These calculated values have been blurred a little, so none is exact

An oxygen divacancy in ordered Hf0.5Zr0.5O2 (Pc, #7) (ordered arrangement of the alloy atoms) was studied in approximate DFT-HSE06, where its trap level Et − Ev (2+/+) equals 4.07 eV.